Values estimated by a neural network for real and hypothetical materials (not calculations)

formula; symmetry; functional; electron effective mass for density of states calculations [m_0]
triclinic C12H11RePO5S; No. 2; ML-r²SCAN+rVV10; 9.0